Estimated by a model fitted to DFT

We ran surrogate HSE on Re on Ge's site next to interstitial F in diamond-cubic Ge (space group Fd-3m) (remark: shallow levels aren't counted) and found that its ε(+2/+1) − Ev is 0.38 eV. When a silicon–chlorine defect pair (Si_O–Cl_i) in monoclinic zirconia is calculated with ML-HSE (remark: shallow levels aren't counted), the ε(-1/-2) − Ev is 3.66 eV. When a lithium–oxygen defect pair (Li_Si–O_N) in beta-silicon nitride (space group P63/m) is calculated with ML-predicted HSE (remark: shallow levels aren't counted), the ε(+1/0) − Ev is 0.31 eV. We ran ML-estimated HSE on a scandium–oxygen defect pair (Sc_La–O_i) in hexagonal lanthanum oxide (remark: shallow levels aren't counted) and found that its ε(+2/0) − Ev is 0.91 eV. We ran ML-predicted HSE on a tantalum–lithium defect pair (Ta_Hf–Li_i) in baddeleyite-type hafnium oxide (remark: shallow levels aren't counted) and found that its ε(+2/+1) − Ev is 4.24 eV. When a magnesium–oxygen defect pair (Mg_Mo–O_S) in 2H-molybdenum disulfide is calculated with ML-HSE (remark: shallow levels aren't counted), the ε(-2/-3) − Ev is 1.14 eV. When a beryllium–phosphorus defect pair (Be_Al–P_Al) in θ-alumina is calculated with estimated HSE (remark: shallow levels aren't counted), the ε(+1/-1) − Ev is 4.84 eV. When Ge on Si's site next to In on C's site in 4H-SiC (space group P63mc) is calculated with ML-HSE (remark: shallow levels aren't counted), the ε(+2/+1) − Ev is 0.4 eV.